Surrogate-model predictions

According to estimated r2SCAN+rVV10, Mo₃B₂ (201) on a NbO (100) substrate has a work of separation of 4.29 J/m².
At the estimated r2SCAN+rVV10 level, P4/mbm Mo3B2(110) on P63/mcm Ti5Si3(10-10) shows a work of separation of 5.6 J/m².
According to estimated r2SCAN+rVV10, AlTi₄N₃ (0001) on a CaMg₂N₂ (0001) substrate (remark: this method failed a lab check: work of separation) has a work of separation of 1.24 J/m².
According to estimated r2SCAN+rVV10, Ir₃Si₄ (100) on a GeS (100) substrate (remark: this method failed a lab check: work of separation) has a work of separation of 1.47 J/m².
At the estimated r2SCAN+rVV10 level, hexagonal Co (101̄0) on a Rb₂HgO₂ (001) substrate (remark: this method failed a lab check: work of separation) shows a work of separation of 0.85 J/m².
At the estimated r2SCAN+rVV10 level, Im-3m Ta(110) on P6/mmm LaGa2(10-11) shows a work of separation of 2.91 J/m².
At the estimated r2SCAN+rVV10 level, Cmcm ScSi(010) on R-3m RbDyS2(10-14) (remark: this method failed a lab check: work of separation) shows a work of separation of 1.2 J/m².
At the estimated r2SCAN+rVV10 level, PrHg (111) on a ZrRu (110) substrate shows a work of separation of 2.63 J/m².
At the estimated r2SCAN+rVV10 level, NiSi (001) on a ferroelectric orthorhombic ZrO₂ (100) substrate (remark: this method failed a lab check: work of separation) shows a work of separation of 1.64 J/m².
At the estimated r2SCAN+rVV10 level, Be(0001) on W2C(101) (ζ-Fe2N structure) (remark: this method has passed no lab check, and failed one on pairs that react) shows a work of separation of 3.6 J/m².
At the estimated r2SCAN+rVV10 level, Au (111) on top of Fe2P-type Pd₂Si (112̄1) (remark: this method has passed no lab check, and failed one on pairs that react) shows a work of separation of 2.26 J/m².
At the estimated r2SCAN+rVV10 level, Ac (100) on a Nb₃Ge (100) substrate shows a work of separation of 2.4 J/m².
According to estimated r2SCAN+rVV10, Fe (110) on a FeRh (110) substrate has a work of separation of 4.75 J/m².
According to estimated r2SCAN+rVV10, CoB (110) on a BaSnO₃ (100) substrate (remark: this method failed a lab check: work of separation) has a work of separation of 2.63 J/m².
At the estimated r2SCAN+rVV10 level, NbIr₃ (111) on an YH₂ (111) substrate shows a work of separation of 2.96 J/m².
At the estimated r2SCAN+rVV10 level, YAg (100) on a cubic SrZrO₃ (100) substrate (remark: this method failed a lab check: work of separation) shows a work of separation of 2.09 J/m².